Surrogate-model predictions

[ML-HSE06] SiGe, ordered as zinc blende (the real alloy is random), 1NN complex of a single Au atom replacing Ge with the Sr_Ge substitutional defect: binding energy at E_F = the conduction band's bottom = 0.1 eV
[surrogate HSE06] wurtzite ZnO, Y_Zn substitutional defect and substitutional In on the Zn site on neighbouring sites: binding energy (positive if they attract) (In_Zn(+1) + Y_Zn(+1) → In_Zn–Y_Zn(+2)) = -0.46 eV